Estimated by a model fitted to DFT

estimated DFT-HSE06 gives C on Ga's site next to S on As's site in zinc-blende GaAs [F-43m] (remark: shallow levels aren't counted) a (2+/0) transition level below the conduction band of 0.8 eV. estimated DFT-HSE06 gives a complex of Cl in an interstitial position and a Ti atom occupying an Al lattice site (Cl_i–Ti_Al) in w-AlN a binding energy E_b (Ti_Al[0] + Cl_i[-] → (Ti_Al–Cl_i)[-], positive if bound) of 0.95 eV. ML-DFT-HSE06 gives S on Sb's site next to interstitial Ni in zinc-blende GaSb [F-43m] a binding energy E_b (S_Sb[+] + Ni_i[0] → (S_Sb–Ni_i)[+], positive if bound) of 0.18 eV. ML-predicted DFT-HSE06 predicts that a complex of Li in an interstitial position and a Sc atom occupying a Cu lattice site (Li_i–Sc_Cu) in cubic Cu2O [Pn-3m] has a binding energy E_b (neutral pair from neutral constituents, positive if bound) of -0.01 eV.